# Machine-learning estimates (not calculations)

ML-HSE run on GeSeS glass (atomic ratio Ge:Se:S = 19:63:18) (remark: a learned potential made the glass) finished: predicted gap without tail states = 2.5 eV
ML-HSE run on amorphous Sb49La27Mg24 oxynitride with 29% N (remark: a learned potential made the glass) finished: predicted bandgap with tail states = 3.1 eV
ML-r²SCAN run on Sc–Al–Si–O glass (14 at.% Sc, 12.9 at.% Al, 11 at.% Si and 62.2 at.% O) (remark: a learned potential made the glass) finished: predicted bandgap with tail states = 4.2 eV
ML-HSE run on AsSeS glass (atomic ratio As:Se:S = 24:64:12) (remark: a learned potential made the glass) finished: predicted gap without tail states = 2.2 eV
ML-r2SCAN+D3 run on GaGeTeS glass (atomic ratio Ga:Ge:Te:S = 14:43:15:28) (remark: a learned potential made the glass) finished: predicted gap without tail states = 1.3 eV
ML-HSE run on Si–Mg–Y–Ti–O glass (17.5 at.% Si, 8.2 at.% Mg, 7.5 at.% Y, 4.1 at.% Ti and 62.7 at.% O) (remark: a learned potential made the glass) finished: predicted bandgap with tail states = 4.7 eV
ML-HSE run on Al–La–Si–O glass (22 at.% Al, 9.7 at.% La, 6.9 at.% Si and 61.4 at.% O) (remark: a learned potential made the glass) finished: predicted bandgap with tail states = 5.5 eV
ML-r²SCAN run on Si–Mg–O glass (32.89 at.% Si, 0.67 at.% Mg and 66.44 at.% O) (remark: a learned potential made the glass) finished: predicted bandgap with tail states = 5.1 eV
ML-HSE run on amorphous Sb8Si2Se63Te27 (remark: a learned potential made the glass) finished: predicted gap without tail states = 1.5 eV
ML-r²SCAN run on La–Si–Al–O–N glass (21.7 at.% La, 13.8 at.% Si, 3.9 at.% Al, 49.7 at.% O and 10.9 at.% N) (remark: a learned potential made the glass) finished: predicted bandgap with tail states = 3.4 eV
ML-r²SCAN run on Si–Al–Ti–O–N glass (27.1 at.% Si, 6.8 at.% Al, 3.8 at.% Ti, 43.7 at.% O and 18.7 at.% N) (remark: a learned potential made the glass) finished: predicted bandgap with tail states = 2.1 eV
ML-r2SCAN+D3 run on GeAsTeSe glass (atomic ratio Ge:As:Te:Se = 5:18:34:43) (remark: a learned potential made the glass) finished: predicted gap without tail states = 1.3 eV
ML-r2SCAN+D3 run on SiSbTeSe glass (atomic ratio Si:Sb:Te:Se = 7:8:31:54) (remark: a learned potential made the glass) finished: predicted gap without tail states = 1.2 eV
ML-r²SCAN run on Si–Y–Ta–O–N glass (24.4 at.% Si, 6.5 at.% Y, 3.4 at.% Ta, 62.3 at.% O and 3.3 at.% N) (remark: a learned potential made the glass) finished: predicted bandgap with tail states = 3.8 eV
ML-HSE run on amorphous Ge32Sb21Se33Te14 (remark: a learned potential made the glass) finished: predicted gap without tail states = 1.5 eV
ML-r2SCAN+D3 run on amorphous As24Ga18Ge5Se36S17 (remark: a learned potential made the glass) finished: predicted gap without tail states = 1.7 eV
ML-r²SCAN run on Si–Al–Y–O–N glass (23.4 at.% Si, 11 at.% Al, 3.4 at.% Y, 49.8 at.% O and 12.4 at.% N) (remark: a learned potential made the glass) finished: predicted bandgap with tail states = 3.8 eV
ML-r²SCAN run on Si–Y–Sr–O–N glass (29.4 at.% Si, 5 at.% Y, 4.3 at.% Sr, 42.9 at.% O and 18.4 at.% N) (remark: a learned potential made the glass) finished: predicted bandgap with tail states = 3.6 eV
ML-HSE run on Si–Ta–O–N glass (31.8 at.% Si, 3.9 at.% Ta, 45.6 at.% O and 18.6 at.% N) (remark: a learned potential made the glass) finished: predicted bandgap with tail states = 3.5 eV
ML-r²SCAN run on Sc–Al–Ti–Ge–O glass (19.7 at.% Sc, 12.4 at.% Al, 3.9 at.% Ti, 2.7 at.% Ge and 61.3 at.% O) (remark: a learned potential made the glass) finished: predicted bandgap with tail states = 3.5 eV
ML-HSE run on GeAsSeS glass (atomic ratio Ge:As:Se:S = 18:32:29:21) (remark: a learned potential made the glass) finished: predicted gap without tail states = 2.2 eV
ML-HSE run on Si–Al–O–N glass (27.9 at.% Si, 10.8 at.% Al, 39.8 at.% O and 21.4 at.% N) (remark: a learned potential made the glass) finished: predicted bandgap with tail states = 4.7 eV
ML-r²SCAN run on Al–Sr–Ta–Si–O glass (14.8 at.% Al, 13.3 at.% Sr, 7.4 at.% Ta, 3.5 at.% Si and 61 at.% O) (remark: a learned potential made the glass) finished: predicted bandgap with tail states = 4.2 eV